Machine-learning estimates, not calculations

Calculations on the P_Si-Si_i complex in silicon with ML-predicted HSE06 yield a fixed-charge binding energy (q = 0) of 1.2 eV.